At the ML-r2SCAN+rVV10 level, Fe(110) on BaSO4(100) (baryte structure) (remark: this method failed a lab check) shows a work of separation of 0.68 J m-2. According to ML-r2SCAN+rVV10, ReB2 (11−20) covered by Cr (110) (remark: this method failed a lab check) has a work of separation of 5.16 J m-2. At the ML-r2SCAN+rVV10 level, RhSi (001) covered by Co (0001) (remark: this method failed a lab check) shows a work of separation of 3.57 J m-2. According to ML-r2SCAN+rVV10, B-terminated ScB2 (11−21) covered by Al (001) (remark: this method failed a lab check) has a work of separation of 2.97 J m-2. According to ML-r2SCAN+rVV10, NaTaO3 (001) covered by TiN (001) (remark: this method failed a lab check) has a work of separation of 1.22 J m-2. According to ML-r2SCAN+rVV10, La2O3 (0001) covered by Ni (001) (remark: this method failed a lab check) has a work of separation of 1.54 J m-2. According to ML-r2SCAN+rVV10, W-terminated W2B (001) covered by Ru (0001) (remark: this method failed a lab check) has a work of separation of 6.14 J m-2. At the ML-r2SCAN+rVV10 level, PbWO4 (101) covered by Ag (111) (remark: this method failed a lab check) shows a work of separation of 0.51 J m-2. At the ML-r2SCAN+rVV10 level, SrHfO3 (001) covered by Ir (001) (remark: this method failed a lab check) shows a work of separation of 1.99 J m-2. At the ML-r2SCAN+rVV10 level, CdF2 (110) covered by CuZn (110) (remark: this method failed a lab check) shows a work of separation of 1.06 J m-2. At the ML-r2SCAN+rVV10 level, Co-terminated CoSi (111) covered by Rh (111) (remark: this method failed a lab check) shows a work of separation of 4.32 J m-2. At the ML-r2SCAN+rVV10 level, TiAl(101) on NbO(110) (niobium monoxide structure) (remark: this method failed a lab check) shows a work of separation of 3.28 J m-2. At the ML-r2SCAN+rVV10 level, VC (110) covered by Ti (0001) (remark: this method failed a lab check) shows a work of separation of 6.04 J m-2. At the ML-r2SCAN+rVV10 level, In(101) on SrO-ended SrTiO3(001) (cubic perovskite structure) (remark: this method failed a lab check) shows a work of separation of 0.64 J m-2. At the ML-r2SCAN+rVV10 level, Li3PO4 (010) covered by Pb (001) (remark: this method failed a lab check) shows a work of separation of 0.30 J m-2. According to ML-r2SCAN+rVV10, PbF2 (111) covered by Pt3Sn (111) (remark: this method failed a lab check) has a work of separation of 0.67 J m-2. At the ML-r2SCAN+rVV10 level, Al-terminated LiAlO2 (101) covered by Ta (110) (remark: this method failed a lab check) shows a work of separation of 2.29 J m-2. At the ML-r2SCAN+rVV10 level, SnO2 (110) covered by NiAl (110) (remark: this method failed a lab check) shows a work of separation of 1.79 J m-2. At the ML-r2SCAN+rVV10 level, TiSi (110) covered by TiN (001) (remark: this method failed a lab check) shows a work of separation of 1.66 J m-2. According to ML-r2SCAN+rVV10, Zr-terminated CaZrO3 (010) covered by TiAl (101) (remark: this method failed a lab check) has a work of separation of 1.70 J m-2. At the ML-r2SCAN+rVV10 level, Pt(001) on Ti-ended Ti5Si3(10−11) (Mn5Si3 structure) (remark: this method failed a lab check) shows a work of separation of 5.53 J m-2. According to ML-r2SCAN+rVV10, Mo5Si3 (101) covered by In (101) (remark: this method failed a lab check) has a work of separation of 2.31 J m-2. At the ML-r2SCAN+rVV10 level, LiF (001) covered by TiAl (101) (remark: this method failed a lab check) shows a work of separation of 0.32 J m-2. According to ML-r2SCAN+rVV10, ZrSiO4 (100) covered by Ga (010) (remark: this method failed a lab check) has a work of separation of 0.75 J m-2.